Task: estimate the ML-r2SCAN+rVV10 result for CsRbZr2Se2N2 (P-1).
Answer: hole effective mass m_p* 1.1 m_e

Task: estimate the ML-r2SCAN result for monoclinic Al4HfO8 (C2/m, monoclinic).
Answer: hole effective mass m_p* 4 m_e

Task: estimate the ML-r2SCAN+U result for triclinic MnAlH6C4O6 (P-1, triclinic).
Answer: hole effective mass m_p* 21 m_e

Task: estimate the ML-r2SCAN result for tetragonal In6Te2SeS6 (I41md, tetragonal).
Answer: hole effective mass m_p* 2.9 m_e